At the ML-r²SCAN+rVV10 level, Zr(0001)/monolayer SnS shows an unrelaxed interfacial cleavage energy of 4.71 J/m². At the ML model of a dielectric-dependent hybrid + SOC level, the PbTi$_{0.25}$Ge$_{0.75}$O$_3$/KTaO$_3$ heterojunction, (001) orientation, at the in-plane lattice constant of KTa$_{0.75}$Nb$_{0.25}$O$_3$ (remark: this method failed a lab check) shows a ΔE$_c$ (KTaO$_3$ relative to PbTi$_{0.25}$Ge$_{0.75}$O$_3$) of 0.28 eV. According to ML-r²SCAN, quasi-harmonic to first order, V$_2$Fe$_3$Cu in Pm-3m has a r2SCAN-calculated average linear thermal expansivity at T = 300 K of 10.9 ppm/K. According to ML-HSE06 + SOC, the InAs/InAs$_{0.75}$P$_{0.25}$ heterojunction, (001) orientation, at the in-plane lattice constant of InP (remark: this method failed a lab check) has a ΔE$_c$ (InAs$_{0.75}$P$_{0.25}$ relative to InAs) of 0.12 eV. According to ML-r²SCAN with HSE06 band edges, Li on the Ca site in double perovskite Ca$_2$LuSbO$_6$ (remark: further charges may be stable) has an E(-1/0) - E$_{VBM}$ of 1.14 eV. According to ML-r²SCAN+rVV10, C$_{14}$H$_{16}$O$_4$Se in C2/c has a bulk modulus K of 12.4 GPa. According to ML-r²SCAN+rVV10, Na(110) on YAlO$_3$(010) (remark: this method failed a lab check) has an ideal work of separation of 1.71 J/m². At the ML-r2SCAN meta-GGA level, Mg$_2$Ti$_3$Se$_8$ in P6$_3$mc shows a bulk modulus K of 48.3 GPa. According to ML-DFT (PBEsol), Ta$_4$C$_2$Ga in P6$_3$/mmc has a bulk modulus K of 241 GPa. According to ML-r²SCAN+rVV10 with HSE06 band edges, Be on the Al site in chalcopyrite lithium aluminum ditelluride (remark: further charges may be stable) has an E(-1/0) - E$_{VBM}$ of 0.53 eV. At the ML-r2SCAN meta-GGA level, crystalline MoZnN2 on amorphous ZrO2 with 7 O/nm² between them (remark: a learned potential made the glass) shows a work of separation with slabs frozen at the interface geometry of 3.65 J/m². According to ML-r2SCAN meta-GGA, Al$_3$Lu in contact with amorphous HfO$_2$ (remark: a learned potential made the glass; this method failed a lab check) has an effective work function (EWF) of 3.45 eV. At the ML-r2SCAN meta-GGA level, glassy Zr$_{0.58}$Ba$_{0.31}$Hf$_{0.11}$O$_{1.09}$N$_{0.4}$ (remark: a learned potential made the glass) shows a static relative permittivity ε$_r$ of 20.1. According to ML-HSE06 hybrid DFT, glassy Al$_2$O$_3$/Ta$_2$O$_5$-doped SiO$_2$ (9.2 mol% Al$_2$O$_3$ and 6.4 mol% Ta$_2$O$_5$) (remark: a learned potential made the glass) has a predicted electronic gap counting tail states of 5.21 eV. At the ML-DFT (PBEsol) level, trirutile-type manganese(II) antimonate shows an intrinsic resistivity at 300 K of 34.8 μΩ cm. According to ML-r2SCAN meta-GGA, HfZr2Au2N2 in R-3m has a bulk modulus K of 177 GPa. According to ML-r²SCAN+rVV10 with HSE06 band edges, triclinic HfZrO$_4$(101) [baddeleyite (-101)] grown on cubic Li$_2$S(111) has a ΔE$_v$ (HfZrO$_4$ relative to Li$_2$S) of -1.33 eV. According to ML-r²SCAN with HSE06 band edges, Ga on the Sn site in Ba$_5$Sr$_9$SnPb$_6$ in R3 (under the most favorable growth conditions for the defect) (remark: further charges may be stable) has a formation energy ΔE$_f$ with the Fermi level at the center of the bandgap of 0.42 eV. At the ML-r2SCAN meta-GGA level, ordered HgSe$_{0.8}$S$_{0.2}$ in R3m shows a G-modulus of 13.7 GPa. At the ML-HSE06 hybrid DFT level, Li$_4$Mg(BO$_3$)$_2$ in Pnnm shows an E$_{form}$ of -2.46 eV atom⁻¹. According to ML-HSE06 + SOC, the MgS$_{0.375}$Te$_{0.625}$/Hg$_{0.3125}$Mg$_{0.6875}$S$_{0.5}$Se$_{0.5}$ heterojunction, (001) orientation, at the in-plane lattice constant of InP (remark: this method failed a lab check) has a ΔE$_v$ (MgS$_{0.375}$Te$_{0.625}$ relative to Hg$_{0.3125}$Mg$_{0.6875}$S$_{0.5}$Se$_{0.5}$) of 0.83 eV. At the ML-r²SCAN+rVV10 level, Al4H14I2N2 in P21/c shows a bulk modulus K of 12.7 GPa. At the ML-r2SCAN meta-GGA level, CaTcO4 in I41/a shows a bulk modulus K of 89 GPa. At the ML-r2SCAN meta-GGA level, the (01-18) surface of Ca3NbC2N2 in R-3m shows an E$_{surf}$ of 0.73 J/m². At the ML-r2SCAN meta-GGA level, Hf$_4$O in R-3 shows an E$_{form}$ of -1.17 eV atom⁻¹. At the ML-r2SCAN meta-GGA level, Li$_4$ScOsO$_6$ in C2 shows a static dielectric constant ε$_0$ of 19.8. According to ML-r²SCAN+rVV10, the (110) surface of In2GeSe5 in Cmce (from the bulk band edges) has an ionisation energy of 5.93 eV. At the ML-r2SCAN meta-GGA level, BaSrLa2In8Pd4 in P1 shows an E$_{form}$ of -0.70 eV atom⁻¹. According to ML-r²SCAN on a learned potential's paths, vacancy-mediated Zn self-diffusion in ZnCO$_2$ in I-42d (ion charge: 2, path: the easiest) has a diffusion barrier of 0.54 eV. At the ML-r2SCAN meta-GGA level, Pd$_2$La$_2$N$_3$(0001) surface in R-3m shows an E$_{surf}$ of 0.87 J/m². According to ML-r²SCAN+rVV10, glassy B$_{0.72}$Si$_{0.28}$O$_{1.41}$N$_{0.16}$ (remark: a learned potential made the glass) has a volumetric mass density of 2.05 g/cm³. At the ML-r²SCAN+rVV10 level, a body-centered cubic W(110)/orthorhombic SrSnO$_3$(001) stack (remark: this method failed a lab check) shows an ideal work of separation of 3.28 J/m².